Sr3BiAlO6 (P21/c) by ML-r2SCAN meta-GGA → r2SCAN Eg w/o SOC 2.7 eV